Estimates from a network trained on simulations for materials that may not exist

At the ML-r2SCAN level, one silver and one tantalum atom with their lattice sites swapped in Ag3TaO4 in #15 (charge: 0) shows an energy required to interchange two atoms on nearby lattice sites of 3.2 eV.

According to ML-r2SCAN, one nitrogen and one tellurium atom with their lattice sites swapped in Nb2NTe in #194 (charge: 0) has an energy required to interchange two atoms on nearby lattice sites of 3.5 eV.